All values below are estimates from a machine-learned model of what the named method would give, not calculations or measurements. Some random noise has been added.

The surrogate r2SCAN number for the segregation energy (best interface site versus semiconductor bulk, negative values favour pile-up) of the Cl interstitial at the interface of Zr2Cu on Si(111) (remark: an idealized interface) is about -2.6 eV.
[surrogate r2SCAN] The interface segregation energy (referenced to the dopant inside the semiconductor, negative if the best interface site attracts it) for the Rh/Ge(001) interface with a single P atom replacing Ge (remark: an idealized interface) is -1.38 eV.
Based on surrogate r2SCAN, the segregation energy (energy change on moving the dopant from inside the semiconductor to its most stable interface site) for Bi occupying one Ge site where CoSi meets Ge(111) (remark: an idealized interface) is estimated at -0.80 eV.
Within surrogate r2SCAN, the segregation energy (minimum dopant energy over interface sites minus its energy within the semiconductor) for interstitial Ti at the interface that Si(110) forms with PtSn (relaxed from COD 1539840) (remark: an idealized interface) comes to -1.47 eV.
Note on the V3Ge (relaxed from COD 1538974)/Si(001) interface with In occupying one Si site (remark: an idealized interface): segregation energy per dopant atom with surrogate r2SCAN is -1.2 eV.
If surrogate r2SCAN is used for the Pd_i defect at the interface of Yb (fcc) on SiGe(110) (remark: an idealized interface), the resulting segregation energy per dopant atom is about -2.19 eV.
The surrogate r2SCAN data give the interface segregation energy for a single Nb interstitial at the Ge(111) face beneath a layer of Hf5Ge3 (remark: an idealized interface) as -3.2 eV.
[surrogate r2SCAN] The best-site segregation energy for a single B atom replacing Si in the interfacial region of Ga/SiGe(001) (remark: an idealized interface) is about -0.1 eV.
Property: segregation energy per atom (most stable interface position minus a position inside the semiconductor); system: N substituting for Si at an interface site in the ScZn/Si(001) stack (remark: an idealized interface); surrogate r2SCAN value: about -4.1 eV.
